Formula, Space group, System, Method, Remark, Result
Na2Sc2HfSe6, C2/m, -, ML-hybrid DFT (HSE06), -, estimated band gap with spin-orbit coupling 1.8 eV
C₁₈H₁₆N₂O₄, P1̄, -, ML-r2SCAN+rVV10, -, density 1.5 g/cm³
Pt₄Sr₂Si₃Ge, P4̄m2, -, ML-DFT (r2SCAN), -, highest plasma frequency 5.7 eV
AgCoNb, P6₃/mmc, -, ML-DFT (r2SCAN), -, net moment 0.00 μB/atom
Ag2GeSe2S, Cmc21, "S on Se's site, in the growth that favours it most", ML-r2SCAN+rVV10 with HSE06 band edges, further charges may be stable, formation energy with Fermi level at valence band top (charge -1) 1.6 eV
Au₆Ni₅Mg, Cmmm, -, ML-DFT (r2SCAN), -, reflectance (650 nm) 60 %
Ni2GaAlSe5, Pmc21, -, ML-r2SCAN+rVV10, -, density 5.4 g/cm³
BiSb₂, I4₁, -, ML-r2SCAN+rVV10, -, interband ε2 (3 eV) 12